Surrogate-model predictions

HfO2 (space group P21/c), interstitial Bi atom carrying total charge +1, monoclinic by ML-predicted r2SCAN -> migration barrier 2.16 eV
SiC (space group P63mc), vacancy-mediated indium diffusion, 4H, on Si's site, paired with a vacancy of Si, charge +1 by ML-estimated r2SCAN -> migration enthalpy 6.49 eV